Provenance: each value below was estimated by a machine-learned model emulating the named method, and none was calculated or measured. Some random noise has been added.

The estimated r2SCAN functional places the interfacial dopant segregation energy for an interface between HfO$_{2}$ and Ge(001) containing a substitutional bismuth atom (remark: an idealized interface; a learned potential made the glass) at about -0.4 eV.
Question: For interstitial carbon neighboring palladium at the silicon position (C_i–Pd_Si) in zinc-blende Si0.5Ge0.5 (ordered mixed crystal), what is the binding energy Eb for neutral defects (positive if bound) in estimated HSE06? Answer: 1.6 eV.
The estimated r2SCAN number for the minimum segregation energy (interface minus semiconductor interior, at the most favourable site) of zinc occupying one Si site at the plane of contact between Zr$_{5}$Te$_{4}$ and Si(110) (remark: an idealized interface) is -1.42 eV.
For Al(001) in contact with Al-terminated AlB$_{2}$(0001) (aluminium diboride type) across an interface containing 2.1e14 chlorine atoms per square centimetre (remark: this method has passed no lab check, and failed one on pairs that react), the interfacial work of separation (both surfaces relaxed, impurity retained by the one that binds it more strongly) at the estimated r2SCAN+rVV10 level of theory is about 1.22 J m-2.
For the complex binding energy for neutral defects (isolated defects minus complex) for a pair made of the N interstitial and Te substituting for O in HfO2 (Pca21, no. 29), the estimated HSE06 value is 1.64 eV.
We report the estimated r2SCAN film-substrate work of separation (including relaxation, with the impurity remaining on the surface where it is more stable) for the Na(110)/Sn-terminated Zr$_{2}$SnC(0001) (211 MAX type) interface after the addition of 5.6 oxygen atoms per square nanometre (remark: not checked against measurements) as about 0.8 J m-2.
Density functional theory with estimated HSE06 puts the binding energy E_b (neutral pair from neutral constituents, positive = bound) for the complex formed by an interstitial fluorine atom and an interstitial sodium atom (F_i–Na_i) in diamond-cubic germanium (Fd-3m) at 0.8 eV.
We report the estimated r2SCAN+rVV10 work of separation (relaxed, with the impurity staying on whichever surface gives the lower energy) for the Sn(100)/Li$_{3}$PO$_{4}$(110) (lithiophosphate type) interface after the addition of sulfur at 0.58 monolayer coverage (remark: this method failed a lab check: a work of adhesion's change between two substrates) as about 0.4 J m-2.
We consider Co on Ge's site next to interstitial vanadium in zinc-blende SiGe (F-43m, an ordered alloy), for which the estimated HSE06 E_b (energy released on pairing) for neutral defects is 2.20 eV.
Within estimated HSE06, the binding energy (positive if they attract) (between neutral defects) for Pd on Si's site next to Re on Si's site in zinc-blende SiGe (F-43m, an ordered alloy) comes to about 0.6 eV.
When beryllium substituting for Si at the buried interface of Sb (arsenic type)-covered Si(111) (remark: an idealized interface) is treated with estimated r2SCAN, the minimum segregation energy (interface minus semiconductor interior, at the most favourable site) is -0.90 eV.
